# Neural-network predictions for known or invented materials

## La13B66 (Amm2, #38)
ML-r2SCAN+rVV10 results
E_form: -0.59 eV atom⁻¹

## GeW9S30 (P-1, #2)
ML-r2SCAN+U results
E_form: -0.53 eV atom⁻¹

## Sr2Ni3AuSn4 (P-4m2)
ML-r²SCAN results
E_form: -0.46 eV atom⁻¹

## YCuSnS3 (Cmcm, #63)
ML-r²SCAN results
E_form: -1.20 eV atom⁻¹

## K3Ni(PO4)2 (C2/m, #12)
ML-r²SCAN results
E_form: -2.20 eV atom⁻¹

## AuAlOSe (P4/nmm)
ML-r²SCAN results
E_form: -1.29 eV atom⁻¹

## Ru2Be3Ge (Im-3)
ML-r²SCAN results
E_form: -0.25 eV atom⁻¹

## NiAu2Nb6 (Immm, #71)
ML-r²SCAN results
E_form: -0.06 eV atom⁻¹

## Fe7Pd3 (P-1, #2)
ML-rev-vdW-DF2 results
E_form: 0.10 eV atom⁻¹

## MgHfZn11 (P-3m1, #164)
ML-r²SCAN results
E_form: -0.10 eV atom⁻¹

## NaTl3Se4O12 (P321, #150)
ML-r2SCAN+rVV10 results
E_form: -1.01 eV atom⁻¹

## C10H18Cl2F2O4Zn (C2/c, #15)
ML-r2SCAN+rVV10 results
E_form: -0.57 eV atom⁻¹